Learned estimates of DFT results (not simulated directly):

barium nickel oxide BaNi2O4 [I41/a], at a temperature of 300 K by ML-r2SCAN+U => κ_lat 4.2 W m-1 K-1
cadmium zinc sulfide CdZn3S4 [I-42m] by ML-r2SCAN => band strength A of the most intense IR absorption 1023 km/mol